formula & space group & system & functional & remark & formation energy with the Fermi level at midgap [eV] \\
\hline
silicon & P6$_{3}$/mmc & substitutional antimony impurity, in the growth regime where the defect forms most readily & ML-r2SCAN with HSE06 band edges & further charges may be stable & 0.84 \\